Estimates, from a fitted model

Each compound, then its ML-estimated rigidity modulus [GPa]
Dy2CaAl2O7: 110
ErMnC2: 100
Zr2TiZnSb2: 62
Ba3BeF8: 25
InFe: 42
Fe0.89Rh0.11Sb2: 68
MnGe2: 60
ZrBe13: 140